Machine-learning estimates, not calculations

Calculations on P4/nmm LaCuOSe(102) on Fm-3m SrF2(110) with estimated r2SCAN+rVV10 yield a work of separation of 0.7 J/m².

With estimated r2SCAN+rVV10, we obtain for I4/mmm SrGa4(112) on Imma Zn2SnO4(001) [spinel (100)] (remark: this method failed a lab check: work of separation) a work of separation of 1.8 J/m².

With estimated r2SCAN+rVV10, we obtain for R-3m Ba3P2O8(0001) on P-4m2 Ga2AsP(100) [zincblende (110)] a work of separation of 0.3 J/m².

Calculations on an I4/mcm Pt₃Ge(112)/Pna2₁ MgGeN₂(010) stack with estimated r2SCAN+rVV10 (remark: this method failed a lab check: work of separation) yield a work of separation of 2.3 J/m².

With estimated r2SCAN+rVV10, we obtain for a P3̄m1 TiSe₂(0001)/P6̄m2 MoP(0001) stack a work of separation of 2.3 J/m².

Calculations on a Fddd TiSi₂(111)/Pm3̄m Sc₃InN(100) stack with estimated r2SCAN+rVV10 yield a work of separation of 2.5 J/m².

With estimated r2SCAN+rVV10, we obtain for a Fd3̄m ZrMo₂(111)/Fm3̄m Pd(100) stack a work of separation of 5.3 J/m².

Calculations on I4/mmm CaO2(001) on Pm-3m RbGeI3(110) with estimated r2SCAN+rVV10 yield a work of separation of 0.2 J/m².